compound	symmetry	system	theory	result
(100) monoclinic Ca$_{2}$Sb$_{2}$Se$_{5}$ surface	P2$_{1}$/c	from the bulk band edges	ML-HSE06	ionization energy 5.01 eV
ZrS$_{3}$ monolayer in contact with Nb(110)	-	-	ML-r²SCAN+rVV10	unrelaxed work of separation 5.96 J/m²
NiAg3	Pm-3m	Ag and Ni on each other's sites, charge: 0	ML-r2SCAN	energy to exchange two nearby atoms -0.18 eV
trigonal Nb$_{4}$CuC$_{3}$Bi	P3m1	-	ML-r2SCAN	plasma frequency 4.01 eV
cubic Mn$_{3}$MgO$_{4}$	P$\bar{4}$3m	-	ML-r²SCAN+U	bulk modulus 122 GPa
Pb(111) on LiTaO3(10−10) (lithium niobate structure)	-	-	ML-r²SCAN+rVV10 with HSE06 band edges	electron barrier 1.11 eV
rhombohedral NiCaO$_{2}$	R$\bar{3}$m	-	ML-HSE06, on the structure from r²SCAN	electronic permittivity 4.04
tetragonal InZn$_{8}$Ge$_{7}$Sb$_{16}$	I$\bar{4}$	-	ML-HSEsol	formation energy -0.03 eV/atom